Estimates for ideal, clean interfaces

F-43m HfPdSn(110) on I41/amd TbPO4(100) | estimated r2SCAN+rVV10 | interface separation energy 1.6 J/m2
R-3 Mo3Te4(10-11) on Fm-3m SnTe(100) | estimated r2SCAN+rVV10 (remark: this method failed a lab check: work of separation) | interface separation energy 0.5 J/m2